# Output of a DFT surrogate for known or invented materials (not calculations)

Q: What does an ML model of a dielectric-dependent hybrid with spin–orbit coupling give for SrSn0.5Ti0.5O3/LaScO3 on PbSnO3(001) (remark: this method failed a lab check)?
A: The VBO (SrSn0.5Ti0.5O3 − LaScO3) is -0.19 eV.